Learned estimates of DFT results:

MgAlNi4 (F-43m), (111) surface / ML-r2SCAN meta-GGA / specific surface energy 1.89 J m-2
Br dissolved in Ti at 500 K / ML-r2SCAN meta-GGA / intergranular segregation free energy -0.55 eV
amorphous Hf58Nb29Zr13 oxide / ML-r2SCAN+rVV10 (remark: a learned potential made the glass) / dens. 7.41 g/cm3
C₁₂H₁₄Cl₂N₂Zn (C2/c) / ML-r2SCAN+rVV10 / enthalpy of formation -0.20 eV/atom
amorphous Fe50P25Ta25 / ML-r2SCAN meta-GGA (remark: a learned potential made the glass; the modulus is about 15% above a fully relaxed glass's) / modulus of elasticity 165 GPa
amorphous SiO₂/HfO₂ gate stack with 75% V–25% Po oxide dipole layer / ML-r2SCAN meta-GGA (remark: a learned potential made the glass; this method failed a lab check; the HfO2 is largely crystalline) / ΔVt -0.601 V
GaNaGeS₄ (I4̄) / ML-HSE06 hybrid DFT / estimated band-gap energy 3.94 eV
In₀.₁₈₇₅Al₀.₈₁₂₅N–Al₀.₂₅Ga₀.₇₅N heterointerface grown on AlN(0001) / ML-HSE06 + SOC (remark: this method failed a lab check) / CBO (Al₀.₂₅Ga₀.₇₅N relative to In₀.₁₈₇₅Al₀.₈₁₂₅N) 0.07 eV